Surrogate-model predictions

[ML-predicted HSE06] wurtzite BeO, mobile interstitial Ti [+3]: migration barrier = 2.14 eV
[ML-HSE06] rock-salt MgO, Ge replacing a Mg atom paired with a Co interstitial (remark: shallow levels aren't counted): +4/+3 level below the conduction band minimum = 4.33 eV
[ML-estimated HSE06] diamond-cubic Ge (Fd-3m), tellurium atom occupying a germanium site beside a bismuth atom occupying a germanium site (remark: shallow levels aren't counted): transition level above valence band (+3/+1) = 0.24 eV
[ML-HSE06] zircon, ZrSiO4, Li on Si's site next to interstitial Cl: defect-pair binding energy for Li_Si(-3) + Cl_i(0) → Li_Si–Cl_i(-3) = 1.11 eV
[ML-HSE06] crystalline InGaZnO4, with Ga and Zn ordered in rows, interstitial N and substitutional La on the Ga site side by side (remark: shallow levels aren't counted): transition level above valence band (+1/0) = 1.73 eV
[ML-estimated r2SCAN] GaP (F-43m), +2 state of Zr interstitial, zinc-blende: migration barrier = 1.66 eV
[ML-r2SCAN] AlN, interstitial Te atom, q = +2, wurtzite: kinetic barrier to long-range diffusion = 1.59 eV
[estimated HSE06] α-Al2O3, complex of Be replacing an Al atom and substitutional N on the O sublattice: binding energy (positive if they attract) (between neutral defects) = 1.26 eV
[ML-predicted HSE06] 4H-SiC (P63mc), Ag on Si's site next to interstitial Ni: energy lowering upon pairing, Ag_Si(-1) + Ni_i(+1) → Ag_Si–Ni_i(0) = 1.68 eV
[estimated HSE06] zinc-blende InP, complex of As replacing an In atom and C substituting for P: binding energy of the +1 complex = 0.93 eV
[ML-HSE06] zinc-blende BAs, Y_B-Co_i complex: binding energy (attraction positive) for Y_B(0) + Co_i(+1) → Y_B–Co_i(+1) = 0.31 eV
[ML-estimated r2SCAN] HfSiO4 (I41/amd), interstitially diffusing Sb in the +1 charge state, zircon-type: activation energy for migration = 0.69 eV